Estimates from a network trained on simulations for possibly hypothetical materials (not first-principles results)

Calculations on I4/mmm Ca4Sb2O(001) on P4/nmm BaHfN2(001) with ML-r2SCAN+rVV10 with HSE06 band edges yield a valence band discontinuity ΔE<sub>v</sub> (positive if higher in Ca<sub>4</sub>Sb<sub>2</sub>O) of 1.09 eV. Calculations on a Sn(101) contact to single-layer WSi<sub>2</sub>N<sub>4</sub> with ML-r2SCAN+rVV10 yield a work of adhesion W<sub>adh</sub> for rigid separation of 0.29 J/m². With ML-r2SCAN+rVV10, we obtain for YPS<sub>4</sub> (yttrium thiophosphate) [P2<sub>1</sub>/c, No. 14] a m<sub>e</sub>* of 1.11 mₑ. Calculations on LiPRb<sub>2</sub>S<sub>4</sub> [Fddd, No. 70] with ML-r2SCAN meta-GGA yield an estimated band gap of 3.12 eV. Calculations on AgBr<sub>5</sub>Rb<sub>4</sub> [I4, No. 79] with ML-HSE06 hybrid DFT yield an estimated band gap of 4.20 eV. Calculations on the AlAs<sub>1−x</sub>P<sub>x</sub> (x = 0.0625)–GaAs<sub>1−x</sub>P<sub>x</sub> (x = 0.6875) heterointerface on a (001) GaAs substrate with ML-HSE06 + spin-orbit coupling (remark: this method failed a lab check) yield a valence band discontinuity ΔE<sub>v</sub> (positive if higher in AlAs<sub>0.9375</sub>P<sub>0.0625</sub>) of -0.43 eV. Calculations on a (1 1 0)-oriented surface of CGeTi<sub>3</sub> [Pm-3m, No. 221] with ML-r2SCAN meta-GGA yield a work function of 2.92 eV. With ML-r2SCAN with HSE06 band edges, we obtain for NbRh/InGaAs<sub>2</sub>(001) (remark: this method failed a lab check) an electron barrier height of -0.05 eV. Calculations on KO<sub>6</sub>ScZr<sub>2</sub> [R-3, No. 148] with ML-PBE0 yield an ε<sub>∞</sub> of 3.20. With ML-HSE06 + spin-orbit coupling, we obtain for the InAs–Al<sub>0.25</sub>Ga<sub>0.75</sub>As<sub>0.6875</sub>Sb<sub>0.3125</sub> heterointerface on a (110) InP substrate (remark: this method failed a lab check) a conduction band discontinuity ΔE<sub>c</sub> (positive if higher in Al<sub>0.25</sub>Ga<sub>0.75</sub>As<sub>0.6875</sub>Sb<sub>0.3125</sub>) of 0.56 eV. With ML-r2SCAN+U+rVV10, we obtain for Ge<sub>2</sub>MgO<sub>6</sub>Sr [P-1, No. 2] a formation energy of -2.51 eV atom⁻¹. With ML-r2SCAN+rVV10 with HSE06 band edges, we obtain for a film of hexagonal Ti(10-10) on trigonal Mg<sub>4</sub>Ta<sub>2</sub>O<sub>9</sub>(0001) (remark: this method failed a lab check) an electron barrier height of 0.97 eV.